Surrogate-model predictions (not first-principles results)

Q: What does ML-r2SCAN+rVV10 with HSE06 band edges give for a monoclinic ZnWO4 (010)/hexagonal WS2 (0001) heterostructure?
A: The band offset VBM(ZnWO4) − VBM(WS2) is -2.6 eV.

Task: estimate the ML-r2SCAN+rVV10 with HSE06 band edges result for Fm-3m NaF(100) on Fm-3m ThO2(111).
Answer: band offset VBM(NaF) − VBM(ThO2) -2.7 eV

Q: What does ML-r2SCAN+rVV10 with HSE06 band edges give for an orthorhombic CuSbS2 (001)/hexagonal WS2 (0001) heterostructure?
A: The band offset VBM(CuSbS2) − VBM(WS2) is -0.2 eV.

Q: What does ML-r2SCAN+rVV10 with HSE06 band edges give for I4/mmm Ba2ZrO4(001) on P63/mmc K3As(0001), fit 2?
A: The band offset VBM(Ba2ZrO4) − VBM(K3As) is -2.4 eV.

Q: What does ML-r2SCAN+rVV10 with HSE06 band edges give for a hexagonal MoS2 (0001)/cubic RbH (100) heterostructure?
A: The band offset VBM(MoS2) − VBM(RbH) is -0.6 eV.

Task: estimate the ML-r2SCAN+rVV10 with HSE06 band edges result for a rock-salt KF (100)/orthorhombic CaTiO3 (010) heterostructure, fit 4.
Answer: band offset VBM(KF) − VBM(CaTiO3) -2.9 eV

Q: What does ML-r2SCAN+rVV10 with HSE06 band edges give for a cubic SiGe (110)/hexagonal CaP (10-10) heterostructure?
A: The band offset VBM(SiGe) − VBM(CaP) is 0.4 eV.

Task: estimate the ML-r2SCAN+rVV10 with HSE06 band edges result for a hexagonal BN (0001)/rhombohedral NaScO2 (10-14) heterostructure.
Answer: band offset VBM(BN) − VBM(NaScO2) -0.8 eV

Q: What does ML-r2SCAN+rVV10 with HSE06 band edges give for a rhombohedral RbErO2 (0001)/rhombohedral Al2O3 (0001) heterostructure (remark: 4f levels left out)?
A: The band offset VBM(RbErO2) − VBM(Al2O3) is 2.6 eV.

Task: estimate the ML-r2SCAN+rVV10 with HSE06 band edges result for a Ruddlesden-Popper Ba2ZrS4 (110)/cubic GaP (110) heterostructure.
Answer: band offset VBM(Ba2ZrS4) − VBM(GaP) -1.0 eV

Task: estimate the ML-r2SCAN+rVV10 with HSE06 band edges result for a CaFe2O4-type SrY2O4 (001)/tetragonal BiOF (001) heterostructure, fit 2.
Answer: band offset VBM(SrY2O4) − VBM(BiOF) 0.7 eV

Q: What does ML-r2SCAN+rVV10 with HSE06 band edges give for a monoclinic ScAl3N4 (010) [wurtzite (11-20)]/TiO2 (100) [P4_2/mnm] heterostructure?
A: The band offset VBM(ScAl3N4) − VBM(TiO2) is 0.6 eV.

Task: estimate the ML-r2SCAN+rVV10 with HSE06 band edges result for an orthorhombic CuSbS2 (100)/cubic LiCl (100) heterostructure.
Answer: band offset VBM(CuSbS2) − VBM(LiCl) 2.7 eV

Task: estimate the ML-r2SCAN+rVV10 with HSE06 band edges result for a cubic LiCl (100)/orthorhombic MoO3 (100) heterostructure.
Answer: band offset VBM(LiCl) − VBM(MoO3) 1.9 eV

Q: What does ML-r2SCAN+rVV10 with HSE06 band edges give for a cubic SrS (100)/loellingite FeAs2 (010) heterostructure?
A: The band offset VBM(SrS) − VBM(FeAs2) is -0.3 eV.

Q: What does ML-r2SCAN+rVV10 with HSE06 band edges give for a wurtz-stannite Cu2MgSiS4 (010)/PbFCl-type BaHBr (001) heterostructure?
A: The band offset VBM(Cu2MgSiS4) − VBM(BaHBr) is 0.5 eV.

Task: estimate the ML-r2SCAN+rVV10 with HSE06 band edges result for a post-perovskite CaPtO3 (010)/trigonal Er2O2Se (0001) heterostructure, fit 3 (remark: 4f levels left out).
Answer: band offset VBM(CaPtO3) − VBM(Er2O2Se) -1.2 eV

Task: estimate the ML-r2SCAN+rVV10 with HSE06 band edges result for a cubic MgAl2O4 (100)/cubic CdTe (110) heterostructure.
Answer: band offset VBM(MgAl2O4) − VBM(CdTe) -3.4 eV

Q: What does ML-r2SCAN+rVV10 with HSE06 band edges give for a triclinic HfZrO4 (110) [baddeleyite (110)]/cubic Xe (100) heterostructure, fit 3?
A: The band offset VBM(HfZrO4) − VBM(Xe) is 1.5 eV.

Task: estimate the ML-r2SCAN+rVV10 with HSE06 band edges result for a rhombohedral CuAlO2 (01-12)/rhombohedral InF3 (01-12) heterostructure.
Answer: band offset VBM(CuAlO2) − VBM(InF3) 4.8 eV

Task: estimate the ML-r2SCAN+rVV10 with HSE06 band edges result for an orthorhombic Bi2TeO6 (010)/6H SiC (10-10) heterostructure.
Answer: band offset VBM(Bi2TeO6) − VBM(SiC) -1.1 eV

Task: estimate the ML-r2SCAN+rVV10 with HSE06 band edges result for a cubic ZnS (111)A/tetragonal Sr4As2O (001) heterostructure.
Answer: band offset VBM(ZnS) − VBM(Sr4As2O) -1.4 eV

Task: estimate the ML-r2SCAN+rVV10 with HSE06 band edges result for an α-GaGeTe (0001)/spinel ZnRh2O4 (100) heterostructure.
Answer: band offset VBM(GaGeTe) − VBM(ZnRh2O4) 1.2 eV

Q: What does ML-r2SCAN+rVV10 with HSE06 band edges give for a cubic MgS (100)/orthorhombic SrHfO3 (010) heterostructure, fit 2?
A: The band offset VBM(MgS) − VBM(SrHfO3) is 1.8 eV.